Rough figures, taken from calculations and perturbed at random.

We report the approximate HSE06 metastable trap depth E$_{c}$ − E$_{t}$ (4+/5+) for a pair made of hydrogen in an interstitial position and a nitrogen substitutional on oxygen in β-Ga$_{2}$O$_{3}$ (C2/m) (remark: N_O–H_i(+5) may not be converged) as about 3.34 eV.
In the case of a vacancy of Ge next to a vacancy of O in α-quartz GeO2 (P3121) (remark: the host may rearrange around v_Ge–v_O(-4); v_Ge–v_O(-4) may not be converged; v_Ge–v_O can rearrange into a lower defect), the metastable trap depth E$_{c}$ − E$_{t}$ (4−/3−) from approximate HSE06 is 0.58 eV.
For a pair made of a nitrogen substitutional on oxygen and a fluorine substitutional on oxygen in rutile GeO$_{2}$ (P4$_{2}$/mnm) (remark: F_O–N_O(+4) may not be converged), the approximate HSE06 metastable trap depth E$_{c}$ − E$_{t}$ (3+/4+) is 3.36 eV.
The short answer is that the approximate HSE06 metastable trap depth E$_{c}$ − E$_{t}$ (−/0) for Sr on La's site next to Sr on La's site in rhombohedral LaAlO3 (R-3c) is about 5.08 eV.
